Machine-learning estimates, not calculations

| Crystal | System | Theory | Complex binding energy, Sc_Ga(0) + Y_Ga(0) → Sc_Ga–Y_Ga(0) [eV] |
|---|---|---|---|
| wurtzite GaN | Sc_Ga-Y_Ga pair | ML-HSE06 | 0 |